Sr8Ni7H24 [P-3m1]; ML-DFT (PBEsol); shear modulus: 40.8 GPa
CaNiAl3 [P21/m]; ML-DFT (r2SCAN); predicted band gap: 0.00 eV
N2CrPt [Fm-3m]; ML-DFT (r2SCAN); bulk modulus: 270 GPa
amorphous In53S32Se15; ML-r2SCAN with HSE06's shift (remark: a learned potential made the glass; this method failed a lab check); predicted Tauc gap: 0.74 eV
TiSiO4 [Cmmm], Si–Ti antisite pair, charge: 0; ML-DFT (r2SCAN); energy to exchange two nearby atoms: 0.26 eV
La3GaO6 [Cmc21]; ML-DFT (r2SCAN); static dielectric constant: 17.1
RbPt4Ge4(310) [I4/m]; ML-DFT (r2SCAN); surface energy: 0.78 J/m2
CuZn(110)/rock salt-type KBr(110); ML-r2SCAN+rVV10 with HSE06 band edges; electron barrier: 2.64 eV